compound; space group; functional; remark; result
a-SiO2/(Li,Ba)Ox/a-HfO2 (Li:Ba = 75:25 in the interlayer); -; ML-DFT-r2SCAN; "a learned potential made the glass; this method failed a lab check; the HfO2 is largely crystalline"; threshold voltage shift ΔVth -1.07 V
Pnnm NiSb2(010) on Pm-3m BaSnO3(100), fit 2; -; ML-r2SCAN+rVV10; this method failed a lab check; W_sep 0.9 J/m²
TaFe7Co24; #221; ML-DFT-r2SCAN; -; shear modulus μ 79 GPa
Ba2PO3N; Pnma; ML-DFT-r2SCAN; -; low-frequency dielectric constant 16